In place of calculations or measurements, all entries below give a machine-learned model's estimate of what the named method would yield. Some random noise has been added.

The table lists the ML-estimated DFT-HSE06 association energy (neutral pair from neutral constituents, energy released on pairing) for a pair made of a silver substitutional and the sodium interstitial in diamond-cubic germanium as 1.3 eV.
Question: For an extra gold atom between lattice sites added to a cluster of two P substituted next to a vacancy in diamond-cubic Ge (Fd-3m), what is the sequential binding energy (energy with which the preformed neutral cluster holds one further neutral interstitial) in ML-estimated DFT-HSE06? Answer: about 4.2 eV.
For a system consisting of the silicon-nitrogen pair (SiGe–NGe) in Ge (germanium), the ML-estimated DFT-HSE06 association energy (neutral defects, energy cost of separating the pair) is about 0.6 eV.
For a defect pair of a boron-for-germanium substitution and a gallium-for-silicon substitution in zinc-blende SiGe (long-range-ordered alloy), we find the ML-estimated DFT-HSE06 binding energy (positive if they attract) (between neutral defects) to be 0.1 eV.
As for C_i–N_Si in zinc-blende SiGe (compositionally ordered alloy), the complex binding energy (> 0 is attractive) for neutral pair from neutral constituents with ML-estimated DFT-HSE06 comes out at 2.1 eV.
What does ML-estimated DFT-HSE06 give for the neutral-interstitial binding energy of a vacancy whose nearest neighbours include one Sn in diamond-cubic Ge after capturing an interstitial cobalt atom? 3.12 eV.
For the interstitial detachment energy (cost of moving the added interstitial far from the cluster, all species neutral) for the complex formed when a single molybdenum interstitial joins the vacancy-centred SeV cluster in diamond cubic Si (Fd-3m), the ML-estimated DFT-HSE06 value is 3.26 eV.
Modelling substitutional Bi neighboring substitutional W in Ge with ML-estimated DFT-HSE06, one finds that the binding energy (positive if they attract) (between neutral defects) is about 0.8 eV.
The value we adopt for the ML-estimated DFT-HSE06 binding energy (positive = bound) for neutral defects of substitutional chromium complexed with substitutional lithium (Cr_Ge–Li_Ge) in germanium (Ge) is 1.4 eV.
